ML estimates (not calculations):

ML-r2SCAN gives BaV3NS4 (space group P1) a lowest principal unscreened plasma frequency of 0.41 eV.
ML-r2SCAN gives the Sc-Mg-Ga compound Sc6MgGa (space group P4/mmm) a lowest principal unscreened plasma frequency of 2.34 eV.
ML-r2SCAN predicts that the nickel silicide Ni5Si6 (space group Immm) has a lowest principal unscreened plasma frequency of 3.46 eV.
ML-r2SCAN predicts that the In-Bi compound In5Bi (space group Cmmm) has a lowest principal unscreened plasma frequency of 6.97 eV.
ML-r2SCAN predicts that CaPt6Au2 (space group P42/mnm) has a lowest principal unscreened plasma frequency of 3.65 eV.
ML-r2SCAN gives the Sc-Ni-Ru compound Sc2Ni3Ru3 (space group Pmmm) a lowest principal unscreened plasma frequency of 3.74 eV.
ML-r2SCAN predicts that the hafnium indium sulfide Hf3InS (space group Cmcm) has a lowest principal unscreened plasma frequency of 2.26 eV.
ML-r2SCAN gives the yttrium magnesium silicide Y2Mg3Si4 (space group P21/c) a lowest principal unscreened plasma frequency of 1.81 eV.
ML-r2SCAN predicts that LiAs (lithium monoarsenide) (space group P63/mmc) has a lowest principal unscreened plasma frequency of 1.88 eV.
ML-r2SCAN predicts that Ba3SrZn3Ru8Au9 (space group P3m1) has a lowest principal unscreened plasma frequency of 1.10 eV.
ML-r2SCAN predicts that BaHf5 (space group Cmcm) has a lowest principal unscreened plasma frequency of 1.71 eV.
ML-r2SCAN predicts that the Mg-Nb-Ir compound MgNb2Ir2 (space group P4/mbm) has a lowest principal unscreened plasma frequency of 3.43 eV.
ML-r2SCAN predicts that Sc7Ti20Mn7IrRu5 (space group P4/mmm) has a lowest principal unscreened plasma frequency of 1.43 eV.
ML-r2SCAN predicts that Lu4Ti18Si7Sb3Se12 (space group P4mm) has a lowest principal unscreened plasma frequency of 0.70 eV.
ML-r2SCAN gives the barium platinum silicide BaPt3Si (space group P4mm) a lowest principal unscreened plasma frequency of 3.13 eV.
ML-r2SCAN predicts that the Au-Al-Cs compound Au2AlCs2 (space group Cmc21) has a lowest principal unscreened plasma frequency of 1.18 eV.
ML-r2SCAN gives Hf4GeN3 (space group P63/mmc) a lowest principal unscreened plasma frequency of 4.40 eV.
ML-r2SCAN predicts that the Zn-Au-Sn compound ZnAu6Sn (space group P4/mmm) has a lowest principal unscreened plasma frequency of 6.61 eV.
ML-r2SCAN+rVV10 predicts that Ca4La2Sb5 (space group P2/m) has a lowest principal unscreened plasma frequency of 1.30 eV.
ML-r2SCAN gives the Au-Pt-Ga compound AuPt3Ga5 (space group Cmcm) a lowest principal unscreened plasma frequency of 4.80 eV.
ML-r2SCAN gives the Ni-Zn compound Ni5Zn6 (space group P1) a lowest principal unscreened plasma frequency of 3.73 eV.
ML-r2SCAN gives SrCaGe2Ir2Rh2 (space group C2) a lowest principal unscreened plasma frequency of 2.18 eV.
ML-r2SCAN predicts that the platinum cobalt germanide Pt6CoGe (space group P-6m2) has a lowest principal unscreened plasma frequency of 3.15 eV.
ML-r2SCAN gives the Pt-V-Co compound PtVCo (space group Imma) a lowest principal unscreened plasma frequency of 3.03 eV.
ML-r2SCAN gives the rubidium cobalt boride RbCo2B2 (space group I4/mmm) a lowest principal unscreened plasma frequency of 0.94 eV.
ML-r2SCAN gives CaIr2Mg2P (space group P4/mmm) a lowest principal unscreened plasma frequency of 3.92 eV.
ML-r2SCAN gives the Ti-Nb-Au compound Ti5Nb4Au (space group P4/mmm) a lowest principal unscreened plasma frequency of 2.75 eV.
ML-r2SCAN gives the Ni-Ir-Pt compound Ni2Ir5Pt2 (space group Pm) a lowest principal unscreened plasma frequency of 3.66 eV.
ML-r2SCAN predicts that SrCo2B2 (space group I4/mmm) has a lowest principal unscreened plasma frequency of 1.89 eV.
ML-r2SCAN predicts that ordered InTe0.5S0.5 (space group I-4m2) has a lowest principal unscreened plasma frequency of 1.72 eV.
ML-r2SCAN predicts that CuAu3Zn8 (space group Fmmm) has a lowest principal unscreened plasma frequency of 7.42 eV.
ML-r2SCAN gives the Y-Ru-Cu compound Y3Ru2Cu3 (space group Cmcm) a lowest principal unscreened plasma frequency of 2.14 eV.